Task: estimate the ML-r²SCAN+rVV10 result for a cubic BAs (110)/cubic Ge (100) stack, lattice match 3 (remark: this method failed a lab check).
Answer: interface separation energy 1.40 J/m2

Q: What does ML-r²SCAN+rVV10 give for a rock-salt NbN (100)/rhombohedral LiCoO2 (0001) stack (remark: this method failed a lab check)?
A: The interface separation energy is 0.88 J/m2.

Q: What does ML-r²SCAN+rVV10 give for an α-CaF2 (110)/monoclinic MoO2 (10-1) stack (remark: this method failed a lab check)?
A: The interface separation energy is 0.66 J/m2.

Q: What does ML-r²SCAN+rVV10 give for a tetragonal BaZrN2 (001)/hexagonal MoTe2 (0001) stack (remark: this method failed a lab check)?
A: The interface separation energy is 0.48 J/m2.

Q: What does ML-r²SCAN+rVV10 give for a hexagonal Ti3Se4 (11-20)/rhombohedral BiFeO3 (11-20) stack (remark: this method failed a lab check)?
A: The interface separation energy is 1.66 J/m2.

Q: What does ML-r²SCAN+rVV10 give for a NaCl-type GdSb (100)/cubic InP (111)A stack, lattice match 2 (remark: this method failed a lab check)?
A: The interface separation energy is 1.04 J/m2.

Task: estimate the ML-r²SCAN+rVV10 result for a cubic NaBr (100)/kesterite-type Cu2ZnGeTe4 (001) stack (remark: this method failed a lab check).
Answer: interface separation energy 0.31 J/m2

Task: estimate the ML-r²SCAN+rVV10 result for a tetragonal TiAlN2 (001) [rock salt (100)]/rhombohedral RbHoSe2 (0001) stack, lattice match 2 (remark: this method failed a lab check).
Answer: interface separation energy 0.18 J/m2

Q: What does ML-r²SCAN+rVV10 give for a monoclinic TiS3 (001)/tetragonal AgGaS2 (101) stack (remark: this method failed a lab check)?
A: The interface separation energy is 0.27 J/m2.

Q: What does ML-r²SCAN+rVV10 give for a cubic PbTe (100)/pyroxene-type BiGaO3 (001) stack (remark: this method failed a lab check)?
A: The interface separation energy is 0.53 J/m2.

Q: What does ML-r²SCAN+rVV10 give for an orthorhombic OsP2 (010)/trigonal La2O2S (0001) stack, lattice match 3 (remark: this method failed a lab check)?
A: The interface separation energy is 0.92 J/m2.

Q: What does ML-r²SCAN+rVV10 give for a cubic NaBr (100)/tetragonal BaCu2O2 (001) stack, lattice match 2 (remark: this method failed a lab check)?
A: The interface separation energy is 0.63 J/m2.